ML-r²SCAN predicts that CaTa3In3CuO14 (Aea2, no. 41) has a B/G of 2.16. ML-r²SCAN gives RaCaAlF7 (P2/c) a B/G of 2.17. ML-r²SCAN gives V6SnSb (Pm-3, no. 200) a B/G of 2.22. ML-r²SCAN predicts that La2CoCu (P21/m) has a B/G of 3.72. ML-r²SCAN gives AlZr5N5 (C2/m, no. 12) a B/G of 1.73. ML-r²SCAN+rVV10 gives C12H24Br2P6S3Zn (R3, no. 146) a B/G of 2.08. ML-r²SCAN predicts that Mg3RhPd2 (P4/mmm, no. 123) has a B/G of 2.20. ML-r²SCAN gives NaPd3Pb5 (P6/mmm, no. 191) a B/G of 4.12. ML-r²SCAN gives CaPt4Ag (F-43m, no. 216) a B/G of 2.41. ML-r²SCAN+rVV10 gives Y12Zn2Te6Pt3Se (P422, no. 89) a B/G of 1.95. ML-r²SCAN gives ZrTiZnCd (P-1, no. 2) a B/G of 2.58. ML-r²SCAN gives Rh2TiGe (Pm, no. 6) a B/G of 3.32. ML-r²SCAN gives Sr2SmFe2NbO8 (P21/m) a B/G of 2.23. ML-r²SCAN predicts that NbRuGe (P-62m, no. 189) has a B/G of 2.46. ML-r²SCAN gives Au6Sn2Sb (P-62m) a B/G of 7.90. ML-r²SCAN predicts that Ti20Zn2Ga3Si5C10 (Cm, no. 8) has a B/G of 1.47. ML-r²SCAN predicts that CaSb5Pt2 (Immm, no. 71) has a B/G of 4.62. ML-r²SCAN gives Rh3Zn4 (Immm, no. 71) a B/G of 2.52. ML-r²SCAN gives YTi2Ga4 (R3m, no. 160) a B/G of 1.54. ML-r²SCAN gives BaLa5Ca6 (Cmmm, no. 65) a B/G of 1.70. ML-r²SCAN+rVV10 gives Tl2PbTiSe4 (C2/c, no. 15) a B/G of 2.30. ML-r²SCAN+rVV10 gives Ti2CuTe4 (Cmcm, no. 63) a B/G of 1.74. ML-r²SCAN gives CsVP2O7 (C2, no. 5) a B/G of 1.73. ML-r²SCAN gives RuSe2 (P21/c, no. 14) a B/G of 1.50.